# Approximate values from a learned model for real and hypothetical materials (not simulated directly)

## interface between Sn(100) and ZnO(11−20)
ML-r2SCAN+rVV10 with HSE06 band edges results
Schottky barrier Φn: -0.14 eV

## amorphous HfO2–Mg3Os interface
ML-r²SCAN results
remark: a learned potential made the glass; this method failed a lab check
gate electrode EWF: 3.28 eV

## In2PN3 in Cmc21, nitrogen vacancy
ML-DD-RSH-CAM results
remark: further charges may be stable
charge-state transition level (+/0) referenced to the VBM: 1.88 eV

## VCa5P4 in Pmc21
ML-r²SCAN results
ΔHf: -1.18 eV atom⁻¹

## amorphous HfO2–Hf3Au interface
ML-r²SCAN results
remark: a learned potential made the glass
unrelaxed work of separation: 3.59 J m-2

## Zn8Mg4La in I4/mmm
ML-r²SCAN results
ΔHf: -0.21 eV atom⁻¹

## Co2TbGe2 in I4/mmm
ML-HSE06 results
remark: 4f levels left out
estimated energy gap: 0.00 eV

## Be6B3S6I2ClO3 in P1
ML-r²SCAN results
hole effective mass: 1.20 m0